non-crystalline Al0.38Si0.32B0.22Ge0.08O1.7; ML-r²SCAN+rVV10 (remark: a learned potential made the glass); Young's modulus 70 GPa
non-crystalline Hf0.61Zr0.19In0.13Y0.07O1.9; ML-r²SCAN+rVV10 (remark: a learned potential made the glass); Young's modulus 139 GPa
a-B18Co40Fe40Ta2; ML-r²SCAN (remark: a learned potential made the glass; the modulus is about 15% above a fully relaxed glass's); Young's modulus 176 GPa
non-crystalline Ga0.55In0.28Al0.1Zn0.07O1.465; ML-r²SCAN+rVV10 (remark: a learned potential made the glass); Young's modulus 113 GPa
non-crystalline Al32S7Se34Te27; ML-r²SCAN+rVV10 (remark: a learned potential made the glass); Young's modulus 28.1 GPa
non-crystalline Hf0.9Al0.1OxNy (N/(N+O) = 0.18); ML-r²SCAN+rVV10 (remark: a learned potential made the glass); Young's modulus 160 GPa
non-crystalline Si0.92Al0.08OxNy (N/(N+O) = 0.83); ML-r²SCAN+rVV10 (remark: a learned potential made the glass); Young's modulus 232 GPa
a-B27Mo7Pd16Ti50; ML-r²SCAN (remark: a learned potential made the glass; the modulus is about 15% above a fully relaxed glass's); Young's modulus 146 GPa
non-crystalline Bi9Ge37Se54; ML-r²SCAN+rVV10 (remark: a learned potential made the glass); Young's modulus 24.6 GPa
amorphous Nb71Mn29 oxide; ML-r²SCAN+rVV10 (remark: a learned potential made the glass); Young's modulus 63 GPa
non-crystalline Si0.9Y0.1OxNy (N/(N+O) = 0.25); ML-r²SCAN+rVV10 (remark: a learned potential made the glass); Young's modulus 106 GPa
amorphous B59Si17Al17Ca7 oxide; ML-r²SCAN+rVV10 (remark: a learned potential made the glass); Young's modulus 46.5 GPa
amorphous Zr35Ta49Si16; ML-r²SCAN+rVV10 (remark: a learned potential made the glass); Young's modulus 125 GPa
non-crystalline P20S25Sb6Te49; ML-r²SCAN+rVV10 (remark: a learned potential made the glass); Young's modulus 18.4 GPa
non-crystalline La0.41Zr0.23Al0.2Hf0.16OxNy (N/(N+O) = 0.34); ML-r²SCAN+rVV10 (remark: a learned potential made the glass); Young's modulus 105 GPa
a-Ta-Mg-Y-La-O (cation ratio Ta:Mg:Y:La = 60:24:11:5); ML-r²SCAN+rVV10 (remark: a learned potential made the glass); Young's modulus 102 GPa